{"formula": "non-crystalline Si-Ga-La-O-N (cation ratio Si:Ga:La = 54:26:20, N/(N+O) = 0.28)", "xc": "ML-r2SCAN", "remark": "a learned potential made the glass", "dielectric constant κ (static)": 11.3}